Properties predicted by machine learning (not calculations)

At the ML-r²SCAN+rVV10 level, Ir(111) on top of Al-ended 211 MAX-structured V$_2$AlC(0001) (remark: this method failed a lab check) shows a W$_{sep}$ of 4.94 J/m2.
According to ML-r²SCAN+rVV10, W(110) on top of A-type sesquioxide-structured La$_2$O$_3$(0001) (remark: this method failed a lab check) has a W$_{sep}$ of 1.62 J/m2.
At the ML-r²SCAN+rVV10 level, Ru(0001) on top of baryte-structured BaSO$_4$(100) (remark: this method failed a lab check) shows a W$_{sep}$ of 0.67 J/m2.
At the ML-r²SCAN+rVV10 level, TiN(001) on LaScO3(010) (orthorhombic perovskite structure) (remark: this method failed a lab check) shows a W$_{sep}$ of 1.66 J/m2.